ML-r²SCAN with HSE06 band edges gives GaN(0001) contacted by MgPd (remark: this method failed a lab check) a φ_Bn of 1.21 eV.